Estimated by a model fitted to DFT

cadmium telluride, F–W defect pair (F_{Te}–W_{Cd})
functional: ML-estimated HSE06
binding energy (energy cost of separating the pair) for (F_{Te}–W_{Cd}) (q = 0) from F_{Te} (q = +1) + W_{Cd} (q = 0) + e⁻: 0.66 eV